| compound | symmetry | functional | ωp,max [eV] |
|---|---|---|---|
| Co10 Ni1 Ti1 | #164 | ML-DFT (r2SCAN) | 4.60 |
| Fe5 Sb2 | #72 | ML-DFT (r2SCAN) | 4.29 |
| Fe2 Ga1 Mg2 | #71 | ML-DFT (r2SCAN) | 4.72 |
| Cu1 Ga2 Rh8 | #12 | ML-DFT (r2SCAN) | 3.48 |